Estimates for ideal, clean interfaces

When Pm-3m SrMg(111) on Pnma SrY2O4(100) is calculated with ML-r²SCAN+rVV10 (remark: this method failed a lab check: work of separation), the work of separation is 1.22 J/m².
When MgAu(100) on Au(111) is calculated with ML-r²SCAN+rVV10, the work of separation is 2.61 J/m².